Estimated by a model fitted to DFT

Compound, Space group, Case, Theory, Remark, (2+/1+) charge transition level above the VBM [eV]
monoclinic HfO2, P21/c, Li on Hf's site next to interstitial Fe, estimated HSE06 hybrid DFT, shallow levels aren't counted, 0.92